At the ML-DFT (r2SCAN) level, Mg3MoNi12 in P4/mmm, tetragonal shows a predicted energy gap of 0.0 eV.

At the ML-r²SCAN+rVV10 level, Pb(111) on VB(111) (CrB structure) (remark: this method failed a lab check) shows an ideal work of separation (W_sep) of 1.8 J/m^2.

At the ML model of a dielectric-dependent hybrid + SOC level, LaAl0.75Sc0.25O3/NaTaO3 on KTaO3(001) (remark: this method failed a lab check) shows a valence-band offset (LaAl0.75Sc0.25O3 minus NaTaO3) of 0.1 eV.

According to ML-DFT (r2SCAN), Pd-Ni metallic glass (40 at.% Ni, balance Pd) (remark: a learned potential made the glass) has an energy of formation of 0.1 eV atom⁻¹.

At the ML-r²SCAN+rVV10 with HSE06 band edges level, Te(Sb) in HgAl4Sb4Te in R3m, rhombohedral (in the growth that favours it most) (remark: further charges may be stable) shows a formation energy with the Fermi level at midgap of 0.5 eV.

At the ML-DFT (r2SCAN) level, Na6Be31NiC22 in P2, monoclinic shows a modulus of rigidity of 113 GPa.

At the ML-hybrid DFT (HSE06) level, blödite-type Na2Ni(SO4)2·4H2O shows a predicted energy gap of 6.2 eV.

According to ML-r²SCAN+rVV10 with HSE06 band edges, Bi2In4S9(001) (P2_1/m) on top of K2PtCl4(100) (P4/mmm) has a valence-band offset (Bi2In4S9 minus K2PtCl4) of 0.1 eV.

At the ML-PBEsol+U level, MgMnSi2O6 in C2/c shows an ε(0) of 8.

At the ML-DFT (r2SCAN) level, MgICl in P4_2/mnm, tetragonal shows a predicted energy gap of 4.3 eV.

According to ML-DFT (r2SCAN), Ca5Ce12FeN20 in C2/m has a formation energy of -1.4 eV atom⁻¹.

At the ML-DFT (r2SCAN) level, the W3La–a-HfO2 interface, interfacial oxygen 4.5 nm⁻² (remark: a learned potential made the glass; this method failed a lab check) shows an effective work function (EWF) of 3.4 eV.

At the ML-DFT (r2SCAN) level, an amorphous SiO2/HfO2 stack with an oxide layer whose cations are 50% molybdenum and 50% ytterbium (remark: a learned potential made the glass; this method failed a lab check; the HfO2 is largely crystalline) shows a threshold-voltage change (ΔVTH) of -0.12 V.

At the ML-r²SCAN+rVV10 with HSE06 band edges level, Nd(Cd) in CdAlAsSe in R3m, rhombohedral (remark: further charges may be stable; 4f levels left out) shows a (1+/0) thermodynamic transition level above the valence band edge of 2.0 eV.

At the ML-r²SCAN+U level, Ca4Cr3O10 in I4/mmm, tetragonal shows a conduction-band effective mass of 10 m_e.

At the ML-DFT (r2SCAN) level, SrMnCo2N2 in P-4m2 shows a plasma energy of 2.4 eV.